Learned estimates of DFT results for known or invented materials (not first-principles results):

ML-r²SCAN+rVV10 run on PdSn4Rh4 (P-43m, cubic), (100) facet finished: surface energy = 1.43 J/m2
ML-DFT-r2SCAN run on La2Cu3Zn (Cm, monoclinic), (001) facet finished: surface energy = 0.89 J/m2
ML-DFT-r2SCAN run on Ga2VS4 (Imma, orthorhombic), (001) facet finished: surface energy = 0.41 J/m2
ML-DFT-r2SCAN run on PdPt5Cu3 (P-31m, trigonal), (10-10) facet finished: surface energy = 1.87 J/m2